Estimated by a model fitted to DFT

## Pt(111) on a ScN(001) substrate
estimated r2SCAN+rVV10 results
remark: this method failed its lab check
work of separation (WoS): 2.2 J/m^2

## Fm3̄m Cu(100)/P6₃/mcm Sc₅Ge₃(101̄1) junction
estimated r2SCAN+rVV10 results
work of interfacial separation: 2.5 J/m^2

## P4₂/mnm RuO₂(100)/P4̄2₁c Pd₄Se(100) junction
estimated r2SCAN+rVV10 results
work of interfacial separation: 1.9 J/m^2

## Pm3̄m YMg(100)/Fd3̄m TiW(111) [bcc (111)] junction
estimated r2SCAN+rVV10 results
work of interfacial separation: 3.3 J/m^2

## P6/mmm YGa2(0001) on Fm-3m CoSi2(110)
estimated r2SCAN+rVV10 results
work of interfacial separation: 3.1 J/m^2

## P6̄2m Pd₂Si(112̄1)/I4/mcm Mo₅Si₃(101) junction
estimated r2SCAN+rVV10 results
work of interfacial separation: 3.8 J/m^2

## P6422 TaSi2(0001) on P-3m1 Ge2Sb2Te5(0001)
estimated r2SCAN+rVV10 results
remark: this method failed a lab check: work of separation
work of interfacial separation: 1 J/m^2

## Fm3̄m ZrB₁₂(110)/Pca2₁ ZrO₂(110) junction
estimated r2SCAN+rVV10 results
remark: this method failed a lab check: work of separation
work of interfacial separation: 2.9 J/m^2

## P4/nmm PaAs₂(001)/P6/mmm HfB₂(112̄0) junction
estimated r2SCAN+rVV10 results
work of interfacial separation: 2.1 J/m^2

## P21/c Pt5Se4(001) on P63/mmc Hf(10-11)
estimated r2SCAN+rVV10 results
work of interfacial separation: 3.3 J/m^2

## Im3̄m W(110)/Fm3̄m Pb(111) junction
estimated r2SCAN+rVV10 results
work of interfacial separation: 2.5 J/m^2

## Pm-3m YPt3(100) on Pm-3m BaSnO3(110)
estimated r2SCAN+rVV10 results
remark: this method failed a lab check: work of separation
work of interfacial separation: 2 J/m^2

## P4/nmm CaHBr(001) on R-3m Bi2Te2Se(0001)
estimated r2SCAN+rVV10 results
work of interfacial separation: 0.2 J/m^2

## P6₃/mmc Mg(101̄1)/Cmc2₁ K₂Se₃(110) junction
estimated r2SCAN+rVV10 results
remark: this method failed a lab check: work of separation
work of interfacial separation: 1.5 J/m^2

## I4/mmm VNi₃(001)/Pm3̄m TiIr₃(100) junction
estimated r2SCAN+rVV10 results
work of interfacial separation: 5.9 J/m^2

## P3̄m1 HfS₂(0001)/R3̄m KPrTe₂(0001) junction
estimated r2SCAN+rVV10 results
work of interfacial separation: 0.3 J/m^2